These calculated values have been blurred a little, so none is exact

* Y2O3 (Ia-3), In migration by the vacancy mechanism, bixbyite, on Y's site, paired with a vacancy of Y, charge -3: approximate r2SCAN 3D migration barrier 2.1 eV
* 4H-SiC (P63mc), B on Si's site next to Sc on Si's site: approximate HSE06 (-1/0) level's depth below the conduction band minimum 2.52 eV
* ordered zinc-blende SiGe (#216), diffusion of interstitial H, 1- charge state: approximate HSE06 3D migration barrier 1.1 eV
* rutile SnO2 (P42/mnm), N on O's site next to a vacancy of O: approximate HSE06 (remark: N_O–v_O(+6) may not be converged; the host may rearrange around N_O–v_O(+6)) (+2/+6) level relative to the valence band maximum 0.45 eV
* zinc-blende GaAs (#216), As–Mg complex (As$_\text{Ga}$–Mg$_\text{Ga}$): approximate HSE06 (0/+1) level relative to the valence band maximum 0.44 eV
* wurtzite AlN (#186), O–Sc complex (O$_\text{N}$–Sc$_\text{Al}$): approximate HSE06 (-1/0) level relative to the valence band maximum 5.01 eV
* baddeleyite-type HfO$_2$, H–N complex (H$_\text{i}$–N$_\text{i}$): approximate HSE06 (remark: the host may rearrange around H_i–N_i(-4); H_i–N_i(-4) may not be converged; H_i–N_i can rearrange into a lower defect; N_i(-3) can rearrange into a lower defect; the host may rearrange around N_i(-3); N_i can rearrange into a lower defect) pair binding energy for (H$_\text{i}$–N$_\text{i}$)$^{-4}$ formed from H$_\text{i}^{-1}$ + N$_\text{i}^{-3}$ (positive means attraction) 0.04 eV
* HfZrO$_4$ (#7), Mg–H complex (Mg$_\text{Hf}$–H$_\text{i}$), an ordered alloy: approximate HSE06 (remark: the host may rearrange around Mg_Hf–H_i(+2); a lower state of Mg_Hf–H_i(+2) may be missing; the host may rearrange around Mg_Hf–H_i(+1)) (+1/+2) level relative to the valence band maximum 0.62 eV
* beta-Si$_3$N$_4$ (#176), Ge–vacancy complex (Ge$_\text{Si}$–V$_\text{N}$): approximate HSE06 (-2/-1) level relative to the valence band maximum 4.89 eV
* bixbyite In$_2$O$_3$, N–F complex (N$_\text{O}$–F$_\text{i}$): approximate HSE06 (remark: N_O–F_i(+4) can rearrange into a lower defect; N_O–F_i(+4) may not be converged; N_O–F_i(+3) can rearrange into a lower defect; N_O–F_i(+3) is lower with its parts further apart; N_O–F_i can rearrange into a lower defect) (+3/+4) level's depth below the conduction band minimum 1.45 eV
* B1 MgO, Mg monovacancy (V$_\text{Mg}$): approximate HSE06 (+1/+2) level relative to the valence band maximum -0.02 eV
* ZnSe (F-43m), Zr migration by the interstitial mechanism, zinc-blende, charge +1, unpaired electrons: 3: approximate r2SCAN (remark: The search reached its limit of time before it had tried every likely hop, so a lower path is likelier than usual; If the spin changes on the way, to 1 unpaired electrons, the barrier in r2SCAN could be as low as 0.78 eV) 3D migration barrier 1.27 eV